crystal	symmetry	system	functional	remark	result
Cs2SrBr4	I4/mmm	(301) surface, from the bulk band edges	ML-HSE06 hybrid DFT	-	ionization energy 6.90 eV
Rb₂ZrCl₆	#225	-	ML-r2SCAN+rVV10	-	bulk modulus 17.9 GPa
Ba3Hg8Mg3	C2/m	-	ML-r2SCAN meta-GGA	-	estimated band gap 0.00 eV
Y5GaS4	I4/m	(310) surface	ML-RPBE	-	adsorption energy of N by RPBE -0.29 eV
LiBaScS₃	#63	N interstitial (Nᵢ)	an ML model of the study of a defect (r2SCAN, against HSE06's band edges)	further charges may be stable	defect's formation energy in mid-gap, under the growth that favours it 3.17 eV
Sr₆Zn₃Hg₄Te₃Pt₄O₃₂	#38	-	ML-HSE06 hybrid DFT	-	estimated band gap 2.53 eV
Ba₂Fe₂SiO₇	#35	-	ML-r2SCAN+U	-	electron effective mass 35 electron masses
interface of In₀.₁₈₇₅Al₀.₃₁₂₅Ga₀.₅Sb with AlAs on a (110) GaSb substrate	-	-	ML-HSE06 with spin–orbit coupling	this method failed a lab check	electron barrier from the first layer into the second -0.44 eV
Gd3Al5O12	Ia-3d	O migration by the vacancy mechanism, charge: -2, path: the easiest	ML-r2SCAN on a learned potential's paths	-	migration barrier 0.82 eV
Pd₄Se(001)	#114	-	ML-RPBE	-	surface energy 0.84 J/m²
a-Si₀.₄₆Y₀.₃₃Al₀.₁₅Sr₀.₀₆O₁.₇	-	-	ML-r2SCAN meta-GGA	a learned potential made the glass	formation energy -3.29 eV/atom
Nd₂Zr₃N₃(100)	#13	-	ML-r2SCAN meta-GGA	-	work function 3.05 eV
In	Fm-3m	dilute Ti solute	ML-r2SCAN meta-GGA	-	heat of solution from its element 0.28 eV
Eu₉Zr₂FeSiGe₁₅	#38	-	ML-r2SCAN meta-GGA	-	plasma frequency 1.58 eV
V8CrMn2	C2/m	-	ML-r2SCAN meta-GGA	-	mean linear thermal expansion at 300 K 8.7 ppm/K
I4/mcm Zr2Si(211) on Pnnm RuP2(101)	-	-	ML-r2SCAN+rVV10 with HSE06 band edges	this method failed a lab check	electron barrier 0.44 eV
La3Cu2Mg9	Immm	-	ML-r2SCAN meta-GGA	-	plasma frequency 2.83 eV
amorphous titanium phosphorus oxynitride (Ti₀.₇₂P₀.₂₈O₁.₃₀₃N₀.₅₅₈)	-	-	ML-r2SCAN with HSE06's shift	a learned potential made the glass; this method failed a lab check	estimated Tauc gap 3.31 eV
amorphous Hf53Ge21Si13Nb13 oxide	-	-	ML-r2SCAN with HSE06's shift	a learned potential made the glass; this method failed a lab check	estimated Tauc gap 4.64 eV
La₃MgAl₈Ag₁₀	#11	-	ML-r2SCAN meta-GGA	-	formation energy -0.31 eV per atom
crystalline TaMoN2 on amorphous ZrO2 with 4.5 O/nm² between them	-	-	ML-r2SCAN meta-GGA	a learned potential made the glass	unrelaxed work of separation 4.56 J/m²
Rb₂SrPuO₄	#10	-	ML-r2SCAN meta-GGA	-	electron effective mass 8.2 electron masses
LaNb₃O₈	#38	-	ML-r2SCAN meta-GGA	-	estimated band gap 0.00 eV
Y3BiO3	C2/m	Zr on Y's site	ML-HSE06 hybrid DFT	further charges may be stable	transition level above valence band (+1/0) 0.19 eV